Predictions of a model fitted to DFT (not simulated directly)

Formula  Symmetry  Theory  Predicted band gap Eg [eV]
YRuI7  P21  ML-r2SCAN+rVV10  0.5
ordered Ba0.75Sr0.25O  No. 59  ML-r2SCAN+rVV10  2.3